Estimated by a model fitted to DFT

{"compound": "Pnma Ni2Ge(001) on P63/mmc Li3As(0001)", "method": "ML-estimated r2SCAN+rVV10", "remark": "this method failed a lab check: work of separation", "separation work [J m⁻²]": 1.92}
{"compound": "Fm-3m Ag(110) on Pna21 BiInO3(100)", "method": "ML-estimated r2SCAN+rVV10", "remark": "this method failed a lab check: work of separation", "separation work [J m⁻²]": 1}
{"compound": "P6/mmm ScB2(10-11) on R-3m KErTe2(10-14)", "method": "ML-estimated r2SCAN+rVV10", "remark": "this method failed a lab check: work of separation", "separation work [J m⁻²]": 1.08}
{"compound": "hexagonal tungsten carbide (11-20) on top of cubic SrMg (111)", "method": "ML-estimated r2SCAN+rVV10", "separation work [J m⁻²]": 2.65}